Estimated by a model fitted to DFT

| Crystal | Method | Work of separation [J/m²] |
|---|---|---|
| Fm-3m AgCl(100) on Fd-3m MgAl2O4(100) | ML-estimated r²SCAN+rVV10 | 1.06 |